Estimated by a model fitted to DFT

When sulfur at a carbon site next to interstitial chlorine in 4H-SiC is calculated with estimated HSE06, the binding energy (positive if they attract) (S_C(+1) + Cl_i(-1) → S_C–Cl_i(0)) is 0.89 eV.
We ran ML-predicted HSE06 on a complex of substitutional antimony on the tungsten sublattice and an extra, interstitial hydrogen atom in 2H-WS2 (P63/mmc) and found that its binding energy, neutral complex from neutral partners is 1.85 eV.